Estimates, from a fitted model

# ML-estimated band gap energy [eV]; ML-estimated volume per atom [Å³]
Li0.02Sr0.98O: 5.82, 16.92
Al₆Co₆W₂S₁₉ (aluminum cobalt tungsten sulfide): 1.12, 17.56
AlP₀.₈₇Sb₀.₁₃: 1.92, 21.5
NaPTe₁₀V₂: 0.51, 30.6
Sr₂.₇₆Sn₀.₂₄SeTe₂: 2.67, 34.2
TlCoBr₃ (thallium cobalt bromide): 2.72, 28.1
Tl₄CdBr₆ (thallium cadmium bromide): 3.14, 31.9
RbCuP (rubidium copper phosphide): 1.37, 25.3
HHoO₅Se: 4.93, 11.97
CdTi₀.₉Hf₀.₁O₃ (cadmium titanium hafnium oxide): 3.53, 11.53
MnO₀.₆S₀.₄: 2.90, 14.07
NdO₃SbSr₃: 1.79, 22.2
Hg₀.₄₈Cd₀.₅₂Te (mercury cadmium telluride): 0.40, 33.8
AgCu₀.₂₅Na₀.₇₅HgGeSe₄: 1.41, 25.6
GdAgCdAs₂ (gadolinium silver cadmium arsenide): 0.53, 22.7
Y0.796Sc0.199Eu0.005V0.3P0.7O4: 3.76, 12.14
As₃₂Ir₆S₂₁: 1.23, 20.4
Ta₀.₄MgNb₁.₆O₆ (tantalum magnesium niobium oxide): 4.03, 11.27
CaGe₄O₁₂Zn₃: 4.42, 10.64
BrIn₂LuO₄: 3.38, 15.52
Cs₀.₇₆Rb₀.₂₄SnI₃ (cesium rubidium tin iodide) (Pnma): 1.53, 44.4
P-3m1 Mn0.94Ge0.164As0.656Bi2.02Te5: 0.28, 30.4
CuIn₀.₈₆Ga₀.₁₄S₂ (copper indium gallium sulfide): 1.56, 20.8
Rb₂AgBiCl₆ (rubidium silver bismuth chloride): 2.67, 30.5
I4/mcm Ge₂MgNa₂S₆: 2.97, 23.0
CsFeO₁.₉₆F₀.₀₄: 2.94, 18.77
Cu₀.₅₇₈Ag₀.₁₀₂Tl₀.₃InTe₂: 0.85, 31.0
FeSb₂Se: 0.32, 22.0
NaBi0.85Fe0.15O2: 2.31, 15.21
AlCrO₃ (aluminum chromium oxide): 3.65, 9.02
O₈SbTbV₂: 1.93, 12.85
Bi3VO7: 2.34, 15.03